Machine-learning estimates, not calculations

Compound; Functional; Work of separation [J/m²]
NiB(110) deposited on Ni₂In₃(0001); ML-estimated r2SCAN+rVV10; 2.81
ferroelectric orthorhombic HfO₂(110) deposited on MgTe₂(110); ML-estimated r2SCAN+rVV10; 1.02